Estimated by a model fitted to DFT

At the ML-predicted r2SCAN+rVV10 level, C-type Dy2O3(110) on sillenite Bi12SiO20(110) shows a work of separation W_sep of 1.5 J/m^2. According to ML-predicted r2SCAN+rVV10, fluorite-type DyH2(111) on cubic YMg(110) has a work of separation W_sep of 1.5 J/m^2. At the ML-predicted r2SCAN+rVV10 level, NaCl-type ErAs(100) on cubic LaSb(100) shows a work of separation W_sep of 0.9 J/m^2. At the ML-predicted r2SCAN+rVV10 level, cubic ScPd3(111) on palmierite-type Ba3V2O8(0001) (remark: this method failed a lab check: work of separation) shows a work of separation W_sep of 1 J/m^2. At the ML-predicted r2SCAN+rVV10 level, Pnma Co2Si(100) on Cmce Ga(001) shows a work of separation W_sep of 3.5 J/m^2. At the ML-predicted r2SCAN+rVV10 level, orthorhombic Y3Ge4(001) on orthorhombic PtSi(101) shows a work of separation W_sep of 2.3 J/m^2. According to ML-predicted r2SCAN+rVV10, Fm-3m BaF2(111) on P-3m1 Nd2O3(0001) has a work of separation W_sep of 0.7 J/m^2. According to ML-predicted r2SCAN+rVV10, L21 Co2MnAl(100) on fcc Pd(110) has a work of separation W_sep of 4.7 J/m^2. According to ML-predicted r2SCAN+rVV10, cubic Nb3Al2C(100) on monoclinic NbAs2(20-1) has a work of separation W_sep of 2.8 J/m^2. At the ML-predicted r2SCAN+rVV10 level, α-Al(100) on tetragonal BaMoO4(001) (remark: this method failed a lab check: work of separation) shows a work of separation W_sep of 0.7 J/m^2. According to ML-predicted r2SCAN+rVV10, B2 TiTc(100) on tetragonal BiOBr(001) (remark: this method failed a lab check: work of separation) has a work of separation W_sep of 0.7 J/m^2. At the ML-predicted r2SCAN+rVV10 level, cubic FeRh(100) on β-WP2(111) shows a work of separation W_sep of 4.1 J/m^2.